According to ML-r²SCAN+rVV10, the (110) surface of As5 S1 Sr8 (space group I$\bar{4}$) has a WF of 3.1 eV.
At the ML-r²SCAN+rVV10 level, the (001) surface of Cu5Se4 (space group P21/c) shows a WF of 5.5 eV.